HfRu(110) [Pm-3m] grown on WP₂(010) [Cmc2₁]
functional: ML-r²SCAN+rVV10
remark: this method failed a lab check
interfacial work of separation: 3.23 J m-2

Cu₂NiTe₂ (001) surface (P2₁/m, no. 11)
functional: ML-r2SCAN
E_surf: 0.19 J m-2

K₂Be₃Se₄ (111) surface (P2/c, no. 13)
functional: ML-r2SCAN
E_surf: 0.28 J m-2

LaAl0.75Ga0.25O3/CaSnO3 on SrTiO3(001)
functional: an ML model of a dielectric-dependent hybrid+SOC
remark: this method failed a lab check
conduction band offset of CaSnO₃ with respect to LaAl₀.₇₅Ga₀.₂₅O₃: -1.35 eV